Estimated by a model fitted to DFT

3C-SiC, C–Sn defect pair (C(Si)–Sn(Si)) by ML-HSE06 -> pair binding energy for neutral defects (positive if bound) 0.16 eV
Si2N2O (Cmc21), C on N's site next to interstitial vanadium (V, which isn't a vacancy) by ML-predicted HSE06 -> pair binding energy for neutral defects (positive if bound) 3.18 eV
AlN, In–C defect pair (In(Al)–C(i)) by ML-HSE06 -> pair binding energy for neutral defects (positive if bound) 0.11 eV
alpha-quartz SiO2 (P3221, trigonal), B–vacancy defect pair (B(Si)–V(Si)) by estimated HSE06 -> pair binding energy for neutral defects (positive if bound) 1.58 eV
GaP, F–Hf defect pair (F(P)–Hf(Ga)) by ML-estimated HSE06 -> pair binding energy for F(P)^{0} + Hf(Ga)^{1+} ⇌ (F(P)–Hf(Ga))^{1+} (positive if bound) 0.81 eV
rutile TiO2 (P42/mnm, tetragonal), vacancy–Na defect pair (V(Ti)–Na(i)) by ML-estimated HSE06 -> pair binding energy for V(Ti)^{3-} + Na(i)^{1+} ⇌ (V(Ti)–Na(i))^{2-} (positive if bound) 0.87 eV
InGaZnO4 (P2/m), Si on In's site next to Zr on Zn's site, an ordered alloy by ML-HSE06 -> pair binding energy for Si(In)^{1+} + Zr(Zn)^{2+} ⇌ (Si(In)–Zr(Zn))^{3+} (positive if bound) -0.26 eV
monoclinic ZrO2, La–N defect pair (La(Zr)–N(i)) by ML-estimated HSE06 -> pair binding energy for La(Zr)^{1-} + N(i)^{2-} ⇌ (La(Zr)–N(i))^{3-} (positive if bound) -0.06 eV
hafnon (HfSiO4), Sb–Zr defect pair (Sb(Si)–Zr(Si)) by ML-estimated HSE06 -> pair binding energy for Sb(Si)^{1+} + Zr(Si)^{0} ⇌ (Sb(Si)–Zr(Si))^{1+} (positive if bound) 0.02 eV
Ge, S–Be defect pair (S(Ge)–Be(i)) by estimated HSE06 -> pair binding energy for S(Ge)^{0} + Be(i)^{2+} ⇌ (S(Ge)–Be(i))^{2+} (positive if bound) 1.36 eV
sapphire (Al2O3), Fe–P defect pair (Fe(Al)–P(O)) by surrogate HSE06 -> pair binding energy for Fe(Al)^{1+} + P(O)^{3+} ⇌ (Fe(Al)–P(O))^{4+} (positive if bound) 1.28 eV
hexagonal La2O3 (P-3m1), B on La's site next to Y on La's site by surrogate HSE06 -> pair binding energy for neutral defects (positive if bound) 0.22 eV
diamond cubic Si (Fd-3m), interstitial C next to interstitial Cr by ML-estimated HSE06 -> pair binding energy for neutral defects (positive if bound) 2.21 eV
beta-Si3N4 (P63/m, hexagonal), Lu–O defect pair (Lu(Si)–O(i)) by ML-predicted HSE06 -> pair binding energy for neutral defects (positive if bound) 1.21 eV
zinc-blende SiGe (F-43m, cubic), Sc–F defect pair (Sc(Si)–F(i)), long-range-ordered alloy by estimated HSE06 -> pair binding energy for E_F at midgap (positive if bound) 0.43 eV
cubic In2O3, Mg–Ta defect pair (Mg(In)–Ta(In)) by estimated HSE06 -> pair binding energy for E_F at midgap (positive if bound) 0.89 eV